Ba2CrZn (P21/m), (10-1) surface | an ML model of the study of adsorption in HSE06+D4 (starting from r²SCAN's structures) | N adsorption energy (HSE06+D4): -1.29 eV
rhombohedral Hf3Fe8Nb (R3m), (0001) surface | ML-RPBE | RPBE-calculated hydrogen adsorption energy ΔE_H*: -0.67 eV
rhombohedral Zn3Fe28Ir (R-3m), (0001) surface | an ML model of the study of adsorption in HSE06 (starting from r²SCAN's structures) | energy of adsorption of H2O from the Heyd–Scuseria–Ernzerhof (HSE06) functional: -0.52 eV
orthorhombic GePtZn2 (Pmc21), (110) surface | ML-BEEF-vdW, on RPBE's structures | OH adsorption energy (BEEF-vdW): -0.34 eV
hexagonal Ni3Pd4 (P63/m), (0001) surface | an ML model of the study of adsorption in HSE06 (starting from r²SCAN's structures) | energy of adsorption of COOH from the Heyd–Scuseria–Ernzerhof (HSE06) functional: -0.99 eV
orthorhombic Sc6Ir5Ge (Immm), (011) surface | an ML model of the study of adsorption in HSE06 (starting from r²SCAN's structures) | energy of adsorption of H2O from the Heyd–Scuseria–Ernzerhof (HSE06) functional: -0.89 eV
orthorhombic CsRb2VTe3S (Pnma), (010) surface | ML-r2SCAN | DFT-r2SCAN adsorption energy of atomic hydrogen: 0.18 eV
orthorhombic ordered AlZnTe0.25S0.75P (Pmm2), (010) surface | an ML model of the study of adsorption in HSE06 (starting from r²SCAN+rVV10's structures) | hybrid-DFT (HSE06) adsorption energy for *O: 0.88 eV